A fitted model's guesses for real and hypothetical materials (not simulated directly)

TlGaBr₄ [P2/c, monoclinic]
functional: ML-r2SCAN and r2SCAN+rVV10
αel: 22 Å³ per formula unit

Zn3AsP2Ru3 [Cmmm]
functional: ML-r2SCAN
absorptance averaged over the solar spectrum in the opaque limit: 49 %

Sc(0001)/Ga₂O₃(010) (β-gallia structure) interface
functional: ML-r2SCAN+rVV10
remark: this method failed a lab check
adhesion energy Wad (capped at twice the metal's surface energy): 3.2 J/m2

MgTa₂Co₂ [P4/mbm, tetragonal]
functional: ML-r2SCAN
elastic modulus c44: 98 GPa

AlGd(PO4)2 [I-4m2]
functional: ML-r2SCAN shifted to the HSE06 gap
Δn(λ → ∞): 0.05

BaSr₃Al₆In₂Ge₂ [Ima2, orthorhombic]
functional: ML-r2SCAN
imaginary part of the dielectric constant due to interband transitions at 1.5 eV: 25

K2NaGaP2 [Ibam], at 300 K
functional: ML-r2SCAN
ω at 50% κph accumulation: 49 cm-1

Nb₃V₃ZnRh [R-3m, rhombohedral]
functional: ML-r2SCAN
cohesive energy per atom with spin-orbit coupling (SOC): 5.2 eV/atom

AgGaSe2 [P42/m], at 300 K
functional: ML-r2SCAN+rVV10
median heat-carrier MFP: 11 nm

ZnSbF₇ [Imma, orthorhombic], absolute temperature 300 K
functional: ML-r2SCAN+rVV10
polycrystalline lattice thermal conductivity (100 nm grain size): 1.1 W m-1 K-1

BaInAg7H7I17 [P-3m1]
functional: ML-r2SCAN+rVV10
Debye temperature: 123 K

Si3Ag4GeO10 [P-1]
functional: ML-r2SCAN
F_vib(298 K): 38 meV per atom

Zr₂AgGa₃ [P6₃/mmc, hexagonal]
functional: ML-r2SCAN
calculated density: 7.9 g/cm³

amorphous Si65Ca35 oxynitride with 32% N
functional: ML-r2SCAN with HSE06's shift
remark: a learned potential made the glass; this method failed a lab check
refractive index (633 nm): 1.75

Ca₄LaAg₅ [P4/mmm, tetragonal]
functional: ML-r2SCAN
real part of the dielectric constant at a wavelength of 633 nm: -6

Pm-3m RbMnF₃(100)/P3₁21 BeF₂(10-10) interface
functional: ML-r2SCAN+rVV10
potential step due to the interface dipole: -1.8 eV